| formula | symmetry | method | K/μ |
|---|---|---|---|
| Zr2TiNiPd2In3 | Amm2 | ML-r2SCAN | 2.29 |
| ZrRhYAl | F-43m | ML-r2SCAN | 3.90 |
| Ca2YGaNi | P63mc | ML-r2SCAN | 2.23 |
| Sr2Ni3Ir | R-3m | ML-r2SCAN | 2.40 |